At the ML-HSE06 level, trigonal dicesium oxide (Cs₂O) [P-3m1, trigonal] shows a predicted electronic band gap of 2.1 eV.